Compound	Space group	Theory	Drude plasma frequency [eV]
Y6C2Te3S	C2/m	ML-r2SCAN	2.91